InBH10N9O (P-1)
functional: ML-r²SCAN+rVV10
CBM effective mass: 5 m_0

Mg6MnVO8 (P4/mmm)
functional: ML-r²SCAN+U
CBM effective mass: 0.4 m_0

Sm2MoWO7 (Pm)
functional: ML-r²SCAN
CBM effective mass: 2.3 m_0

Rb4SrNp3S12 (Aem2)
functional: ML-r²SCAN
CBM effective mass: 7 m_0

LuTiF7 (P2_1)
functional: ML-r²SCAN
CBM effective mass: 11 m_0

Ti2PdFeGe2 (Pm)
functional: ML-r²SCAN
CBM effective mass: 1.6 m_0

Li12SbAsCl2O10 (F-43m)
functional: ML-r²SCAN
CBM effective mass: 0.6 m_0

Sr2Pb2O4Te (Pnma)
functional: ML-r²SCAN
CBM effective mass: 0.6 m_0

LaNdZn2As2O2 (P4mm)
functional: ML-r²SCAN
CBM effective mass: 0.27 m_0

ordered Ba0.5Ca0.5H2 (P-1)
functional: ML-r²SCAN
CBM effective mass: 0.7 m_0

Rb(H2)(SH) (Pmc2_1)
functional: ML-r²SCAN+rVV10
CBM effective mass: 0.8 m_0

Y2Al4Si4As4O27 (P-1)
functional: ML-r²SCAN
CBM effective mass: 0.6 m_0

Gd2Sc3Fe3O12 (P3m1)
functional: ML-r²SCAN
CBM effective mass: 8 m_0

KFeInH6 (P312)
functional: ML-r²SCAN
CBM effective mass: 1.1 m_0

Sr4Pd3ThO12 (R-3m)
functional: ML-r²SCAN
CBM effective mass: 3 m_0

MgAl3SiP5 (C222)
functional: ML-r²SCAN+rVV10
CBM effective mass: 0.4 m_0

Cs2UIBr5 (I4mm)
functional: ML-r²SCAN+U+rVV10
CBM effective mass: 13 m_0

C36H30Sn4 (P-1)
functional: ML-r²SCAN+rVV10
CBM effective mass: 2.3 m_0

YErSe3 (Cm)
functional: ML-r²SCAN+rVV10
CBM effective mass: 0.5 m_0

BaNpTe2Pb4Cl10 (R3)
functional: ML-r²SCAN+rVV10
CBM effective mass: 21 m_0

Cd7ZnNHTe8 (P1)
functional: ML-r²SCAN+rVV10
CBM effective mass: 0.16 m_0

BaCa3V4O12 (Pa-3)
functional: ML-r²SCAN+U
CBM effective mass: 1.1 m_0

Pb2GaO2(BO3) (P-1)
functional: ML-r²SCAN+U
CBM effective mass: 0.7 m_0

Sn2SiSe4 (P212121)
functional: ML-r²SCAN+rVV10
CBM effective mass: 0.7 m_0